Within ML-r2SCAN+rVV10, Na6MgTe4 (space group R-3c) is found to have a hole mass (in the ab plane) of 2.1 m_e.

AcMgIO₆ (space group #149) was studied in ML-r2SCAN meta-GGA, where its hole mass (in the ab plane) equals 5 m_e.

Cs₂Cu₂SiS₄ (space group #132) was studied in ML-r2SCAN+rVV10, where its hole mass (in the ab plane) equals 1.7 m_e.

Within ML-r2SCAN+rVV10, PbIn₂F₄ (space group #139) is found to have a hole mass (in the ab plane) of 0.9 m_e.

Within ML-r2SCAN meta-GGA, Rb₃F₄ (space group #166) is found to have a hole mass (in the ab plane) of 16 m_e.

Within ML-r2SCAN+U, Sr4TaVCo2O12 (space group I4/mmm) is found to have a hole mass (in the ab plane) of 1.3 m_e.

Within ML-r2SCAN+rVV10, Fr₂TaSBr₅ (space group #107) is found to have a hole mass (in the ab plane) of 2.3 m_e.

Am₄Sc₃Ta₂SnO₁₆ (space group #166) was studied in ML-r2SCAN meta-GGA, where its hole mass (in the ab plane) equals 13 m_e.

NaLaTeSe (space group #160) was studied in ML-r2SCAN+rVV10, where its hole mass (in the ab plane) equals 1.0 m_e.

Within ML-r2SCAN meta-GGA, ordered SrZr₀.₇₅Ti₀.₂₅O₃ (space group #194) is found to have a hole mass (in the ab plane) of 1.5 m_e.

Within ML-r2SCAN meta-GGA, Sc2(CN2)3 (space group R-3c) is found to have a hole mass (in the ab plane) of 4 m_e.

RbV₂F₁₁ (space group #140) was studied in ML-r2SCAN meta-GGA, where its hole mass (in the ab plane) equals 16 m_e.

Within ML-r2SCAN meta-GGA, Mn₂GdIO₆ (space group #148) is found to have a hole mass (in the ab plane) of 4 m_e.

Within ML-r2SCAN+rVV10, ordered Li₀.₅Na₀.₅InSe₂ (space group #82) is found to have a hole mass (in the ab plane) of 1.2 m_e.

Within ML-r2SCAN+U, TaAl₂In₃O₁₂ (space group #122) is found to have a hole mass (in the ab plane) of 5 m_e.

ZnFeO₂ (space group #194) was studied in ML-r2SCAN+U, where its hole mass (in the ab plane) equals 6 m_e.

Rb₄CrF₆ (space group #128) was studied in ML-r2SCAN+U+rVV10, where its hole mass (in the ab plane) equals 39 m_e.

Rb₂MnF₅ (space group #107) was studied in ML-r2SCAN+rVV10, where its hole mass (in the ab plane) equals 11 m_e.

LaCeV₂O₈ (space group #82) was studied in ML-r2SCAN+U, where its hole mass (in the ab plane) equals 19 m_e.

Within ML-r2SCAN+rVV10, PtP₂Se₃S₃ (space group #146) is found to have a hole mass (in the ab plane) of 1.4 m_e.

Within ML-r2SCAN meta-GGA, Ga3Pb(SiO3)4 (space group R32) is found to have a hole mass (in the ab plane) of 6 m_e.

In₂GaBS₄ (space group #82) was studied in ML-r2SCAN meta-GGA, where its hole mass (in the ab plane) equals 0.7 m_e.

Rb3In(AsO4)2 (space group P-3m1) was studied in ML-r2SCAN meta-GGA, where its hole mass (in the ab plane) equals 5 m_e.

YSO4 (space group I41/a) was studied in ML-r2SCAN+U, where its hole mass (in the ab plane) equals 4 m_e.

Within ML-r2SCAN+rVV10, Mg₂PBr (space group #123) is found to have a hole mass (in the ab plane) of 0.8 m_e.

Within ML-r2SCAN+rVV10, Rb₃Ca₂MgCl₉ (space group #164) is found to have a hole mass (in the ab plane) of 3.1 m_e.

CsGa(SO₄)₂ (space group #148) was studied in ML-r2SCAN meta-GGA, where its hole mass (in the ab plane) equals 6 m_e.

Within ML-r2SCAN meta-GGA, melilite-type Ca₂MgGe₂O₇ is found to have a hole mass (in the ab plane) of 9 m_e.

Tl₄CrCl₆ (space group #128) was studied in ML-r2SCAN+U+rVV10, where its hole mass (in the ab plane) equals 15 m_e.

Sr3Ge4 (space group P63/m) was studied in ML-r2SCAN meta-GGA, where its hole mass (in the ab plane) equals 1.9 m_e.

Cs₂TcBr₂Cl₄ (space group #139) was studied in ML-r2SCAN+rVV10, where its hole mass (in the ab plane) equals 3 m_e.

BeCd₄S₅ (space group #156) was studied in ML-r2SCAN meta-GGA, where its hole mass (in the ab plane) equals 0.8 m_e.